Predictions of a model fitted to DFT for possibly hypothetical materials (not first-principles results)

ML-DFT-r2SCAN run on RbVO2(SO4)·3H2O in P2_1, no. 4 finished: shear modulus = 15.6 GPa
ML-DFT-r2SCAN run on Hf4C2AsSe in P-6m2, no. 187 finished: shear modulus = 122 GPa